Estimated by a model fitted to DFT

{"formula": "Ho2O3(110)/PrAlO3(11-20) junction", "xc": "estimated r2SCAN+rVV10", "W_sep [J m-2]": 2.14}